Learned estimates of DFT results for known or invented materials

Task: estimate the ML-r²SCAN result for YNiSi (Pnma) (remark: probably metallic, and in good metals electrons carry most of the heat).
Answer: minimum lattice thermal conductivity κ_min 1.06 W/mK

Task: estimate the ML-r²SCAN result for Sr4MgF10 (I4/m).
Answer: minimum lattice thermal conductivity κ_min 1.01 W/mK

Task: estimate the ML-r²SCAN result for Mg10Mn3V5Ir12 (Cmcm, no. 63) (remark: probably metallic, and in good metals electrons carry most of the heat).
Answer: minimum lattice thermal conductivity κ_min 0.93 W/mK

Q: What does ML-r²SCAN give for LaIn2NiPd2 (P-3m1, no. 164) (remark: probably metallic, and in good metals electrons carry most of the heat)?
A: The minimum lattice thermal conductivity κ_min is 0.539 W/mK.

Q: What does ML-r²SCAN give for Mn2OsGa (F-43m) (remark: probably metallic, and in good metals electrons carry most of the heat)?
A: The minimum lattice thermal conductivity κ_min is 0.93 W/mK.

Q: What does ML-r²SCAN give for Au4InSb (Cm, no. 8) (remark: probably metallic, and in good metals electrons carry most of the heat)?
A: The minimum lattice thermal conductivity κ_min is 0.345 W/mK.

Task: estimate the ML-r2SCAN+rVV10 result for Ca2P (I4/mmm) (remark: probably metallic, and in good metals electrons carry most of the heat).
Answer: minimum lattice thermal conductivity κ_min 0.90 W/mK

Task: estimate the ML-r²SCAN result for CaLaZnTaO6 (Pc, no. 7).
Answer: minimum lattice thermal conductivity κ_min 1.25 W/mK

Q: What does ML-r²SCAN give for HfZr4Mg (C2/m, no. 12) (remark: probably metallic, and in good metals electrons carry most of the heat)?
A: The minimum lattice thermal conductivity κ_min is 0.629 W/mK.

Q: What does ML-r²SCAN give for Ru3Cu (R-3m, no. 166) (remark: probably metallic, and in good metals electrons carry most of the heat)?
A: The minimum lattice thermal conductivity κ_min is 1.32 W/mK.

Task: estimate the ML-r²SCAN result for V4Cr3Ir (Fd-3m, no. 227) (remark: probably metallic, and in good metals electrons carry most of the heat).
Answer: minimum lattice thermal conductivity κ_min 1.31 W/mK

Task: estimate the ML-r²SCAN result for SrMnAsF (P4/nmm).
Answer: minimum lattice thermal conductivity κ_min 0.762 W/mK

Task: estimate the ML-r²SCAN result for CsUO3Br (P21/m).
Answer: minimum lattice thermal conductivity κ_min 0.385 W/mK

Q: What does ML-r²SCAN give for CuW3S4 (P-1, no. 2) (remark: probably metallic, and in good metals electrons carry most of the heat)?
A: The minimum lattice thermal conductivity κ_min is 0.718 W/mK.

Q: What does ML-r²SCAN give for Tm2AgAuP2 (P-6m2, no. 187) (remark: probably metallic, and in good metals electrons carry most of the heat)?
A: The minimum lattice thermal conductivity κ_min is 0.600 W/mK.

Q: What does ML-r²SCAN give for Y2RhMg3In2 (R3, no. 146) (remark: probably metallic, and in good metals electrons carry most of the heat)?
A: The minimum lattice thermal conductivity κ_min is 0.618 W/mK.

Task: estimate the ML-r²SCAN result for MgAl3Sb7Pt7Au14 (C2/m, no. 12) (remark: probably metallic, and in good metals electrons carry most of the heat).
Answer: minimum lattice thermal conductivity κ_min 0.491 W/mK

Task: estimate the ML-r²SCAN result for AgPtAsO6 (C2/c).
Answer: minimum lattice thermal conductivity κ_min 1.04 W/mK

Q: What does ML-r²SCAN give for Ca8In2Ga (C2/m, no. 12) (remark: probably metallic, and in good metals electrons carry most of the heat)?
A: The minimum lattice thermal conductivity κ_min is 0.510 W/mK.

Q: What does ML-r2SCAN+rVV10 give for La4TiSe2S (P2/m, no. 10) (remark: probably metallic, and in good metals electrons carry most of the heat)?
A: The minimum lattice thermal conductivity κ_min is 0.560 W/mK.

Task: estimate the ML-r²SCAN result for ScHfZrCu (P4mm) (remark: probably metallic, and in good metals electrons carry most of the heat).
Answer: minimum lattice thermal conductivity κ_min 0.697 W/mK

Q: What does ML-r²SCAN give for Ba8AgAu4 (C2/m, no. 12) (remark: probably metallic, and in good metals electrons carry most of the heat)?
A: The minimum lattice thermal conductivity κ_min is 0.200 W/mK.

Q: What does ML-r²SCAN give for GaBi2CrS6 (C2/c, no. 15)?
A: The minimum lattice thermal conductivity κ_min is 0.593 W/mK.

Task: estimate the ML-r2SCAN+rVV10 result for Sn3Ge3Bi4O18 (P63/m).
Answer: minimum lattice thermal conductivity κ_min 0.91 W/mK